Machine-learning estimates, not calculations

Q: What does ML-estimated HSE06 give for the sulfur-tantalum pair (S_O–Ta_Hf) in ferroelectric orthorhombic HfO₂?
A: The E_bind (positive = bound) for (S_O–Ta_Hf)¹⁻ formed from S_O⁰ + Ta_Hf¹⁻ is 0.77 eV.